Surrogate-model predictions

formula; space group; case; theory; remark; result
baddeleyite (ZrO2); -; La_Zr substitution paired with P substituting for Zr; ML-HSE06; -; E_B (neutral) 4.45 eV
fluorite CaF2; -; diffusing Pd interstitials carrying total charge +1; ML-estimated r2SCAN; -; energy barrier for diffusion (excluding formation) 1.62 eV
silicon; -; sodium interstitial beside substitutional silver on the silicon sublattice; ML-HSE06; -; complex binding energy, Ag_Si(-1) + Na_i(+1) → Ag_Si–Na_i(0) 0.79 eV
β-Ga2O3; -; F atom at an interstitial site beside substitutional C on the O sublattice; ML-estimated HSE06; -; complex binding energy, C_O(0) + F_i(-1) → C_O–F_i(-1) 0.61 eV
tetragonal SrTiO3; -; La on Sr's site next to Mo on Sr's site; estimated HSE06; shallow levels aren't counted; ε(+3/+2) − E_V 2.45 eV
w-AlN; -; phosphorus atom occupying an aluminum site beside substitutional calcium on the aluminum sublattice; ML-estimated HSE06; -; neutral complex dissociation energy 3.55 eV
2H-WS2; P63/mmc; In on the W site paired with a Sn atom occupying a W site; ML-predicted HSE06; -; defect-pair binding energy for In_W(-2) + Sn_W(-2) → In_W–Sn_W(-4) -1.72 eV
ferroelectric orthorhombic HfO2; -; complex of a La_Hf substitution and a P_Hf substitution; ML-predicted HSE06; -; pair binding energy (La_Hf(0) + P_Hf(+1) → La_Hf–P_Hf(+1)) 0.8 eV
zinc-blende ZnTe; -; first-neighbour pair formed by substitutional Cu on the Zn site and the H_i defect; ML-predicted HSE06; -; complex binding energy with E_F at the valence band's top 0.47 eV
zinc-blende GaAs; -; Pd on interstitial sites carrying total charge +2; ML-predicted r2SCAN; -; kinetic barrier to long-range diffusion 0.62 eV
β-Si3N4; -; Si monovacancy next to a vacancy left by a missing N atom; estimated HSE06; shallow levels aren't counted; E(+1/0) − E_VBM 0.93 eV
θ-Al2O3; -; nearest-neighbor pair of an Y atom occupying an Al site and La at an Al site; estimated HSE06; -; binding energy (positive if they attract) (La_Al(+1) + Y_Al(+1) → La_Al–Y_Al(+2)) 0.15 eV
diamond-cubic Ge; Fd-3m; Ga_Ge-Te_Ge complex; ML-HSE06; -; binding energy associated with Ga_Ge(-1) + Te_Ge(+2) → Ga_Ge–Te_Ge(+1) 0.83 eV
α-quartz SiO2; -; Re at a site normally held by Si paired with a single P atom replacing Si at nearest-neighbour distance; ML-predicted HSE06; shallow levels aren't counted; transition level above valence band (+2/+1) 3.1 eV
wurtzite ZnO; P63mc; substitutional C on the O site as a nearest neighbour of the F_O substitutional defect; surrogate HSE06; -; energy released by the reaction C_O(+2) + F_O(+1) → C_O–F_O(+3) -0.68 eV
bixbyite In2O3; Ia-3; complex of Ge on the In site and P at an In site; ML-HSE06; -; energy gain upon Ge_In(+1) + P_In(+2) → Ge_In–P_In(+3) -0.09 eV
La2O3; -; C_int(0), hexagonal; ML-estimated HSE06; -; rate-limiting migration barrier 1.62 eV
α-SnO; P4/nmm; Ga at a site normally held by Sn immediately neighbouring Mg on the Sn sublattice; ML-HSE06; -; reaction energy gain for Ga_Sn(+1) + Mg_Sn(0) → Ga_Sn–Mg_Sn(+1) 0.08 eV
HfZrO4; Pc; Al_Zr substitution paired with a Li_Hf substitution, an ordered alloy; ML-HSE06; -; binding energy when E_F lies at the conduction band's bottom -0.13 eV
TiO2; -; vacancy-mediated F_O (V_O partner) [+3], anatase; estimated HSE06; -; migration energy 1.25 eV
α-quartz GeO2; P3121; B at a Ge site beside substitutional As on the O sublattice; ML-predicted HSE06; -; energy released by the reaction As_O(-1) + B_Ge(-1) → As_O–B_Ge(-2) -0.32 eV
rutile SnO2; P42/mnm; Sb on Sn's site next to interstitial Cr; estimated HSE06; -; neutral binding energy 0.15 eV
rock-salt MgO; -; Ag_Mg-H_i pair; estimated HSE06; -; binding energy when E_F lies at mid-gap 1.06 eV
3C-SiC; -; 1NN complex of Pd at a site normally held by C with a single Ni interstitial; estimated HSE06; -; stabilization energy of the pair in Pd_C(+1) + Ni_i(+1) → Pd_C–Ni_i(+2) 0.63 eV